{"formula": "NaAg7Cr8Hf8S32 (110) surface", "sg": "Fmm2, No. 42", "xc": "ML-r²SCAN", "E_vac − E_VBM [eV]": 5.50}
{"formula": "IrO2 (110)/single-layer PtTe2 junction", "xc": "ML-r2SCAN+rVV10", "unrelaxed interfacial cleavage energy [J m-2]": 1.19}
{"formula": "In3GaAs4", "sg": "P-43m", "case": "interstitial H", "xc": "an ML model of the study of a defect (r2SCAN+rVV10, against HSE06's band edges)", "remark": "further charges may be stable", "defect formation energy at mid-gap under the most favorable growth conditions [eV]": 1.52}
{"formula": "FeGeO3(OH)", "sg": "C2", "xc": "ML-r²SCAN", "remark": "without LO-TO splitting", "ω_max(Γ) [1/cm]": 3127}